Machine-learning estimates, not calculations

{"compound": "trigonal La2O3 (0001) deposited on rhombohedral RbHoS2 (0001)", "method": "ML-predicted r²SCAN+rVV10", "work of separation [J/m²]": 0.19}
{"compound": "rhombohedral Ca2AsI (10-14) deposited on rhombohedral NaLuS2 (10-14)", "method": "ML-predicted r²SCAN+rVV10", "work of separation [J/m²]": 0.5}
{"compound": "tetragonal NbTe4 (100) deposited on orthorhombic IrGe (001)", "method": "ML-predicted r²SCAN+rVV10", "work of separation [J/m²]": 1.04}
{"compound": "fluorite-type PtIn2 (110) deposited on face-centered cubic Pd (110)", "method": "ML-predicted r²SCAN+rVV10", "work of separation [J/m²]": 3.15}
{"compound": "R-3m NaTmS2(10-14) on Pnma NaMgF3(101)", "method": "ML-predicted r²SCAN+rVV10", "work of separation [J/m²]": 1.05}
{"compound": "tetragonal YSi2 (001) deposited on tetragonal Ta2B (001)", "method": "ML-predicted r²SCAN+rVV10", "work of separation [J/m²]": 4.75}
{"compound": "cubic ScPd3 (100) deposited on trigonal ZrSe2 (0001)", "method": "ML-predicted r²SCAN+rVV10", "remark": "this method failed a lab check: work of separation", "work of separation [J/m²]": 1.55}
{"compound": "P63/mmc Ti(10-11) on Pm-3m TbZn(100)", "method": "ML-predicted r²SCAN+rVV10", "work of separation [J/m²]": 3.3}